None of the values below was calculated or measured; each is a machine-learned estimate of what the named method would yield. Some random noise has been added.

Surrogate HSE06 association energy (energy released on pairing, with all species neutral) for Al on the Si sublattice as a nearest neighbour of C on the Si sublattice in Si: 0.69 eV.
In surrogate r2SCAN, the work of separation after relaxation associated with Au(111) bonded to TiSi(001) (FeB structure) with F at an areal density of 6.4 nm^-2 in between (remark: not checked against measurements) is about 0.62 J/m2.
In this work, the relaxed work of separation (impurity left on the energetically preferred surface) for Pt(111) on ReO3(110) (rhenium trioxide structure) with 6.3 atoms of C per square nanometre where the two meet (remark: this method has passed no lab check, and failed one on pairs that react) at the surrogate r2SCAN+rVV10 level is 0.82 J/m2.
Surrogate r2SCAN puts the minimum segregation energy (interface minus semiconductor interior, at the most favourable site) for an interface between amorphous TiO2 and Si(001) containing an interstitial Zn atom (remark: an idealized interface; a learned potential made the glass) at about -1.6 eV.
Here the neutral-pair binding energy for the Ca_Mo substitutional defect directly beside one Pt atom adsorbed on the sheet in monolayer MoSe2 is given by surrogate HSE06 as 2.4 eV.
The surrogate HSE06 functional places the defect-defect binding energy for the Br-on-Si substitution directly beside the As_Si substitutional defect in SiGe (F-43m) (remark: all defects neutral) at 0.6 eV.
Using surrogate HSE06, we find that the binding energy (energy released when two neutral defects form a neutral pair) for Co on the Ti sublattice immediately neighbouring the V_Ti defect in anatase TiO2 is about -0.6 eV.
This section concerns a single Ag atom replacing Ge immediately neighbouring the W interstitial in SiGe (F-43m), whose pair dissociation energy (energy needed to split the neutral pair into isolated neutral defects) in surrogate HSE06 is about 1.5 eV.
Modelling the Cu interstitial next to the F_i defect in α-Al2O3 with surrogate HSE06, one finds that the binding energy (energy released when two neutral defects form a neutral pair) is about 5.2 eV.
Result for an interstitial Zn atom in the first coordination shell of La substituting for Zr in Hf0.5Zr0.5O2 in hafnia's polar orthorhombic form, with Hf and Zr in alternate (001) planes (remark: all defects neutral), surrogate HSE06 level, binding energy: about 4.5 eV.
For the nearest-neighbour configuration of Pt on a host lattice site and an interstitial Ta atom in Ge (Fd-3m), the surrogate HSE06 defect binding energy (pair and separate parts all uncharged, positive means bound) is 2.36 eV.
Property: segregation energy (minimum dopant energy over interface sites minus its energy within the semiconductor); system: an extra S atom between lattice sites at the boundary between SiGe(110) and a film of HfN (remark: an idealized interface); surrogate r2SCAN value: about -3.09 eV.
For a system consisting of an extra B atom between lattice sites at the junction of NiGa and Ge(001) (remark: an idealized interface), the surrogate r2SCAN solute segregation energy (energy with the dopant at its preferred interface site less that with it in the semiconductor) is -2.7 eV.
Here the relaxed interfacial work of separation for a film of Cr(110) on NbB(111) (CrB structure) with 6.5 atoms of F per square nanometre at the interface (remark: this method has passed no lab check, and failed one on pairs that react) is given by surrogate r2SCAN+rVV10 as 1.7 J/m2.
The surrogate r2SCAN+rVV10 result for the relaxed separation work of the interface between Os(0001) and Fe2P-type Pd2Si(11-21) containing Cl at 7.5 atoms per nm² (remark: this method has passed no lab check, and failed one on pairs that react) is about 0.6 J/m2.
The surrogate r2SCAN+rVV10 data give the relaxed interfacial work of separation for the Al(111)/CrB-type TaB(101) boundary decorated with 11.9 O atoms per square nanometre (remark: this method has passed no lab check, and failed one on pairs that react) as 0.9 J/m2.
